Calculated results with some random noise added

According to approximate HSE06 hybrid DFT, carbon on the oxygen site complexed with tantalum on the hafnium site in m-HfO$_2$ has a (4+/3+) thermodynamic transition level below the conduction band edge of 3.03 eV.